These notes report only estimates from a machine-learned model of what the named methods would give, not calculations or measurements. Some random noise has been added.

Q: What is the ML-predicted HSE06 binding energy Eb for neutral pair from neutral constituents (energy released on pairing) for the Au_i-Nb_i complex in gallium antimonide? A: 0.78 eV.
We report the ML-predicted HSE06 binding energy (positive if they attract) (between neutral defects) for a defect pair of chromium in an interstitial position and a substitutional tin atom in Ge as about 0.3 eV.
ML-predicted r2SCAN+rVV10 predicts the relaxed work of adhesion for the Ag(001)-on-MgF2(110) interface carrying a sheet density of 4.0e14 B atoms per cm² (remark: this method failed a lab check: a work of adhesion's change between two substrates) to be 0.6 J m⁻².
In the ML-predicted HSE06 description of the Moᵢ-Ge_Si associate in diamond cubic Si (Fd3̄m, No. 227), the binding energy (positive if they attract) (between neutral defects) is 0.2 eV.
